Estimated by a model fitted to DFT

Within ML-estimated r2SCAN+rVV10, I4/mmm Sr₄P₂O(110) on R3m KBrO₃(11-20) is found to have a work of separation of 0.61 J m-2. Fm-3m ThP(100) on Pm-3m SrTiO₃(100) was studied in ML-estimated r2SCAN+rVV10 (remark: this method failed a lab check: work of separation), where its work of separation equals 1.32 J m-2. Fm-3m Co(111) on Pnma NiSi(011) was studied in ML-estimated r2SCAN+rVV10, where its work of separation equals 3.4 J m-2. R-3m RbSmO₂(0001) on Fm-3m GeTe(111) was studied in ML-estimated r2SCAN+rVV10, where its work of separation equals 0.44 J m-2. Within ML-estimated r2SCAN+rVV10, I4/mmm TiGa3(112) on Pm-3n Mo3Ga(110) is found to have a work of separation of 4.11 J m-2. Fd-3m ZrMo₂(100) on F-43m InAs(100) was studied in ML-estimated r2SCAN+rVV10 (remark: this method failed a lab check: work of separation), where its work of separation equals 3.13 J m-2. Pm-3m Ba₃SnO(100) on Pm-3m K₃OI(100) was studied in ML-estimated r2SCAN+rVV10 (remark: this method failed a lab check: work of separation), where its work of separation equals 1.35 J m-2. P6₃/m Nb₃Se₄(10-10) on I-4 ZnGa₂S₄(100) was studied in ML-estimated r2SCAN+rVV10 (remark: this method failed a lab check: work of separation), where its work of separation equals 0.91 J m-2.